{"formula": "Zn", "sg": "#223", "case": "Ag as a dilute alloying solute", "xc": "ML-DFT (r2SCAN)", "ΔH_sol (elemental solute reference) [eV]": 0.25}